Learned estimates of DFT results for materials that may not exist (not calculations):

trigonal CaTaAsO₆ (P3̄1c), (21̄1̄4) face, from the bulk band edges by ML-hybrid DFT (HSE06) → ionization potential 8.67 eV
monoclinic K₂C₂O₄·H₂O (C2/c) by ML-hybrid DFT (HSE06) → electronic permittivity 2.18
La2TlZn2CoSb2O12 (P2/m), (102) surface by ML-r²SCAN+U → surface energy 1.03 J/m²
amorphous Se₄₄As₂₈Ge₂₀P₈ by ML-DFT (r2SCAN) (remark: a learned potential made the glass) → static dielectric constant 11.8
cubic MgAg₂Al (Fm3̄m) by ML-DFT (r2SCAN) → shear modulus 36.2 GPa
trigonal La₁₅Sn₈Te₇S₃ (P31m) by ML-r²SCAN, quasi-harmonic to first order → mean linear thermal expansion at 300 K by r2SCAN 10.8 10⁻⁶/K
Ba2Pt2Sn (C2/c), neutral Sn vacancy, Sn-rich by ML-r²SCAN+rVV10 → defect formation energy 2.36 eV
amorphous Hf₀.₆Zr₀.₄O₁.₆₉N₀.₂₁ by ML-r²SCAN+rVV10 (remark: a learned potential made the glass) → density 8.01 g/cm³